Neural-network predictions for real and hypothetical materials (not calculations):

* TiAl(101) on N-ended Ta2N(0001) (ε-Fe2N structure): ML-r2SCAN+rVV10 (remark: this method failed a lab check) interface separation energy 4.0 J m-2
* Re(0001) bonded to HfSi2(101) (C49 structure): ML-r2SCAN+rVV10 (remark: this method failed a lab check) interface separation energy 4.0 J m-2
* Cd(0001) bonded to Mo2C(110) (ζ-Fe2N structure): ML-r2SCAN+rVV10 (remark: this method failed a lab check) interface separation energy 2.4 J m-2
* Al(111) bonded to O-terminated PtCoO2(0001) (delafossite structure): ML-r2SCAN+rVV10 (remark: this method failed a lab check) interface separation energy 4.0 J m-2
* CuPd(110) bonded to MgTiO3(10−14) (ilmenite structure): ML-r2SCAN+rVV10 (remark: this method failed a lab check) interface separation energy 1.1 J m-2
* Pb(111) on NaTaO3(010) (orthorhombic perovskite structure): ML-r2SCAN+rVV10 (remark: this method failed a lab check) interface separation energy 0.4 J m-2
* Ta(110) bonded to BaWO4(001) (scheelite structure): ML-r2SCAN+rVV10 (remark: this method failed a lab check) interface separation energy 1.6 J m-2
* Rh(001) bonded to C(0001) (graphite structure): ML-r2SCAN+rVV10 (remark: this method failed a lab check) interface separation energy 0.8 J m-2
* Pd(111) on CaTiO3(100) (orthorhombic perovskite structure): ML-r2SCAN+rVV10 (remark: this method failed a lab check) interface separation energy 1.1 J m-2
* Mg(0001) bonded to KCl(001) (rock salt structure): ML-r2SCAN+rVV10 (remark: this method failed a lab check) interface separation energy 0.2 J m-2
* Bi(0001) bonded to Bi2O3(010) (bismite structure): ML-r2SCAN+rVV10 (remark: this method failed a lab check) interface separation energy 0.3 J m-2
* Au(111) bonded to TaSi2(0001) (C40 structure): ML-r2SCAN+rVV10 (remark: this method failed a lab check) interface separation energy 2.8 J m-2
* V(110) bonded to N-terminated Ta2N(0001) (ε-Fe2N structure): ML-r2SCAN+rVV10 (remark: this method failed a lab check) interface separation energy 5.4 J m-2
* Cr(110) on Ta2Si(101) (CuAl2 structure): ML-r2SCAN+rVV10 (remark: this method failed a lab check) interface separation energy 4.3 J m-2
* Pt(111) bonded to BaO(110) (rock salt structure): ML-r2SCAN+rVV10 (remark: this method failed a lab check) interface separation energy 1.4 J m-2
* Ir(001) on AlPO4(10−12) (berlinite structure): ML-r2SCAN+rVV10 (remark: this method failed a lab check) interface separation energy 0.9 J m-2